# Values estimated by a neural network for real and hypothetical materials (not calculations)

## Er6C3Te2 (space group C2/m)
ML-r²SCAN results
electron-phonon resistivity at 300 K: 76 μΩ-cm

## Hf3Ti2Pt3 (space group #193)
ML-r²SCAN results
electron-phonon resistivity at 300 K: 95 μΩ-cm

## Sb2TiIn (space group #225)
ML-r²SCAN results
electron-phonon resistivity at 300 K: 50 μΩ-cm

## La2Tm3Al13Ni5 (space group #160)
ML-PBEsol with spin–orbit coupling results
electron-phonon resistivity at 300 K: 45 μΩ-cm